Estimated by a model fitted to DFT

ZnTe [F-43m], titanium hopping via vacancies, zinc-blende, on Zn's site, paired with a vacancy of Zn, charge 0
functional: ML-predicted HSE06
migration barrier: 1.56 eV

rutile SnO2, -6 state of Be(Sn) diffusing via V(Sn)
functional: ML-estimated HSE06
migration barrier: 1.75 eV